Estimated by a model fitted to DFT

crystal, method, remark, ideal work of separation [J/m^2]
Ag3AsS4(010) grown on CaMoO4(112), ML-r2SCAN+rVV10, -, 0.5
Rh(110) grown on tetragonal BaTiO3(100), ML-r2SCAN+rVV10, this method failed a lab check: work of separation, 2.22
Ni3B(001) grown on RbTbSe2(10-11), ML-r2SCAN+rVV10, this method failed a lab check: work of separation, 1.22
Fm-3m Rh(111) on P-3m1 CaMg2N2(0001), ML-r2SCAN+rVV10, this method failed a lab check: work of separation, 1.92